Machine-learning estimates, not calculations

Formula	Space group	System	Method	Remark	Result
β-Ga2O3	-	Ge_Ga-Te_O pair	surrogate HSE06	shallow levels aren't counted	+3/+1 transition level relative to the CBM (downward) 3.02 eV
sapphire (Al2O3)	-	nearest-neighbour pair of an extra Cu atom between lattice sites and Ag at a site normally held by Al	ML-HSE06	-	binding energy of the pair in charge state +3 0.69 eV
zinc-blende GaAs	F-43m	P on Ga's site next to a vacancy of As	ML-predicted HSE06	-	pair binding energy (P_Ga(+1) + v_As(-1) → P_Ga–v_As(0)) 1.34 eV
HfZrO4	Pc	complex of substitutional P on the O sublattice and the O vacancy, an ordered alloy	surrogate HSE06	shallow levels aren't counted	thermodynamic charge transition level (+7/+5) from the valence band 1.76 eV
GaP	F-43m	Te_P-V_P pair, q = +2, zinc-blende	ML-estimated r2SCAN	-	kinetic barrier to long-range diffusion 2.98 eV
ZrSiO4	I41/amd	Hf_int with charge +2, zircon-type	surrogate HSE06	-	kinetic barrier to long-range diffusion 0.52 eV
2H-MoS2	-	interstitial O next to F at an interstitial site	surrogate HSE06	-	binding energy (positive if they attract) (F_i(-1) + O_i(0) → F_i–O_i(-1)) 0.26 eV
beta-Si3N4	-	nearest-neighbour configuration of Ga at a site normally held by Si and C substituting for Si	surrogate HSE06	-	binding energy (positive if they attract) (C_Si(+1) + Ga_Si(0) → C_Si–Ga_Si(+1)) 0.61 eV
wurtzite GaN	-	Fe-on-Ga substitution adjacent to Br occupying one N site	ML-predicted HSE06	shallow levels aren't counted	ε(+2/+1) above the valence band maximum 1.28 eV
fluorite CaF2	-	nearest-neighbor pair of Mg at a Ca site and Al substituting for Ca	estimated HSE06	-	reaction energy gain for Al_Ca(+1) + Mg_Ca(0) → Al_Ca–Mg_Ca(+1) 0.25 eV
α-quartz SiO2	-	nearest-neighbor pair of Sr substituting for Si and B in place of one Si atom	ML-predicted HSE06	shallow levels aren't counted	+1/0 level below the conduction band minimum 6.61 eV
GaSb	-	Na_Ga bound to a nearest-neighbour Ga vacancy, q = +1, zinc-blende	ML-estimated r2SCAN	-	hopping barrier for long-range diffusion 1.68 eV